Estimated by a model fitted to DFT

P-3m1 Er2O2Se(0001) on P63mc ZnO(0001)A by surrogate r²SCAN+rVV10 → work of separation 1.91 J/m2
monoclinic XeF3(10-1) with a cubic FeNi3(111) overlayer by surrogate r²SCAN+rVV10 (remark: this method failed a lab check: work of separation) → work of separation 2.9 J/m2
Immm Na2PtO2(010) on Fm-3m ZrO2(111) by surrogate r²SCAN+rVV10 → work of separation 1.1 J/m2
cubic CdTe(110) with an orthorhombic AgCuS(010) overlayer by surrogate r²SCAN+rVV10 → work of separation 0.58 J/m2
orthorhombic Cu3AsS4(010) with an orthorhombic Nb2C(201) overlayer by surrogate r²SCAN+rVV10 (remark: this method failed a lab check: work of separation) → work of separation 3.5 J/m2
CuZn(110) on LaGaO3(100) (orthorhombic perovskite structure) by surrogate r²SCAN+rVV10 (remark: this method failed a lab check: a work of adhesion's change between two substrates) → work of separation 1.11 J/m2
Pm-3m CuAu3(110) on Pm-3m TiIr3(100) by surrogate r²SCAN+rVV10 → work of separation 4.11 J/m2
tetragonal Nb4N5(001) with a cubic Nb3Al2C(100) overlayer by surrogate r²SCAN+rVV10 → work of separation 3.46 J/m2
monoclinic Pt3Si(10-1) with a B2 NdCd(110) overlayer by surrogate r²SCAN+rVV10 → work of separation 3.39 J/m2
MAX-phase Zr2InN(10-10) with a face-centered cubic Au(111) overlayer by surrogate r²SCAN+rVV10 → work of separation 2.43 J/m2
Pm-3m NdZn(100) on Pnma HfSi(210) by surrogate r²SCAN+rVV10 → work of separation 2.53 J/m2
tetragonal BaTiO3(100) with an orthorhombic PtF4(010) overlayer by surrogate r²SCAN+rVV10 → work of separation 1.52 J/m2
Pm-3m Pd3Sn(100) on Pm-3m SrTiO3(100) by surrogate r²SCAN+rVV10 (remark: this method failed a lab check: work of separation) → work of separation 1.85 J/m2
antifluorite Na2O(111) with a cubic MgPd(111) overlayer by surrogate r²SCAN+rVV10 (remark: this method failed a lab check: work of separation) → work of separation 1.02 J/m2
monoclinic ZrS3(001) with a γ-Ni(100) overlayer by surrogate r²SCAN+rVV10 (remark: this method failed a lab check: work of separation) → work of separation 2.12 J/m2
trigonal SrSb2O6(10-11) with a Fe2P-type Pd2Si(11-21) overlayer by surrogate r²SCAN+rVV10 (remark: this method failed a lab check: work of separation) → work of separation 1.7 J/m2
P-3m1 Hf2N2S(0001) on Fm-3m Rb2O(111) by surrogate r²SCAN+rVV10 → work of separation 0.43 J/m2
tetragonal Ba2OTe(001) with a hexagonal WC(11-20) overlayer by surrogate r²SCAN+rVV10 (remark: this method failed a lab check: work of separation) → work of separation 1.43 J/m2
hexagonal FeSn(20-21) with a cubic Ni3Ge(110) overlayer by surrogate r²SCAN+rVV10 → work of separation 3.25 J/m2
Ca(001)/TiAl-terminated Ti3AlC(001) by surrogate r²SCAN+rVV10 (remark: this method has passed no lab check, and failed one on pairs that react) → work of separation 1.47 J/m2
orthorhombic BaAu2P4(001) with a hexagonal Ru2B3(10-10) overlayer by surrogate r²SCAN+rVV10 (remark: this method failed a lab check: work of separation) → work of separation 2.47 J/m2
hexagonal GaN(10-10) with a tetragonal Ta5Si3(101) overlayer by surrogate r²SCAN+rVV10 (remark: this method failed a lab check: work of separation) → work of separation 2.56 J/m2
tetragonal NbAs(101) with a cubic Mo3Si(111) overlayer by surrogate r²SCAN+rVV10 → work of separation 3.71 J/m2
orthorhombic VB(010) with a cubic YPt3(100) overlayer by surrogate r²SCAN+rVV10 → work of separation 6.19 J/m2